crystal; symmetry; system; method; migration barrier [eV]
BaGa4O7; C2/c; Ba migration by the vacancy mechanism, charge: 2, path: the easiest; ML-r2SCAN on a learned potential's paths; 3.02